| crystal | symmetry | system | method | result |
|---|---|---|---|---|
| Ba$_3$Al$_2$O$_5$Br$_2$ | R3 | - | ML-r²SCAN+rVV10 | hole effective mass 8.3 m₀ |
| C$_{11}$H$_9$NO$_2$ | P$\bar{1}$ | - | ML-r²SCAN | hole effective mass 7.7 m₀ |
| La2Ti3O9 | Pm | - | ML-r²SCAN | hole effective mass 3.4 m₀ |
| NaPuWO$_4$(SeO$_4$) | I$\bar{4}$ | - | ML-r²SCAN | hole effective mass 35 m₀ |
| green phase BaHo$_2$CuO$_5$ | - | - | ML-r²SCAN | hole effective mass 17.6 m₀ |
| Al$_7$CdCu$_2$PS$_{11}$ | P$\bar{4}$ | carriers: both | ML-HSE06 with spin-orbit coupling where it matters, averaged at 300 K, over all directions | avg. m$_h$* at the HSE06 level 3.3 m₀ |
| C$_{13}$H$_{19}$NO$_3$ | P$\bar{1}$ | - | ML-r²SCAN+rVV10 | hole effective mass 10.8 m₀ |
| Ba$_2$Eu$_2$H$_6$BrCl | P4$_2$/m | - | ML-r²SCAN | hole effective mass 17.9 m₀ |